Machine-learning estimates, not calculations

Calculations on Fm-3m Rb2TeCl6(100) on Fm-3m MgS(100) with ML-r2SCAN+rVV10 yield an ideal work of separation of 0.19 J/m².
With ML-r2SCAN+rVV10, we obtain for CuSe2(101) [Pnnm] on top of NaF(100) [Fm-3m] (remark: this method failed a lab check: work of separation) an ideal work of separation of 0.25 J/m².
With ML-r2SCAN+rVV10, we obtain for KBr(100) [Fm-3m] on top of Ag2SiO3(001) [P212121] an ideal work of separation of 0.57 J/m².
With ML-r2SCAN+rVV10, we obtain for Nb3Si2(110) [P4/mbm] on top of Nb3S4(10-10) [P63/m] an ideal work of separation of 2.89 J/m².
With ML-r2SCAN+rVV10, we obtain for ZrTe3(10-1) [P21/m] on top of LaCd(110) [Pm-3m] an ideal work of separation of 2.01 J/m².
With ML-r2SCAN+rVV10, we obtain for LaCuO3(11-20) [R-3c] on top of Pd3S(001) [Cmcm] an ideal work of separation of 1.82 J/m².
Calculations on Ru(0001) [P63/mmc] on top of ZrRu(110) [Pm-3m] with ML-r2SCAN+rVV10 yield an ideal work of separation of 4.7 J/m².
Calculations on WP2(010) [Cmc21] on top of BaTe(100) [Fm-3m] with ML-r2SCAN+rVV10 (remark: this method failed a lab check: work of separation) yield an ideal work of separation of 0.61 J/m².
Calculations on Rh(100) [Fm-3m] on top of NdS2(100) [P21/c] with ML-r2SCAN+rVV10 (remark: this method failed a lab check: work of separation) yield an ideal work of separation of 2.4 J/m².
Calculations on Pt2Si(101) [I4/mmm] on top of CdSnP2(110) [I-42d] with ML-r2SCAN+rVV10 (remark: this method failed a lab check: work of separation) yield an ideal work of separation of 1.77 J/m².
Calculations on Pt2Ge(10-10) [P-62m] on top of PbSe(100) [Fm-3m] with ML-r2SCAN+rVV10 (remark: this method failed a lab check: work of separation) yield an ideal work of separation of 1.2 J/m².
Calculations on Cu2CdSnTe4(101) [I-42m] on top of TlCl(110) [Pm-3m] with ML-r2SCAN+rVV10 yield an ideal work of separation of 0.37 J/m².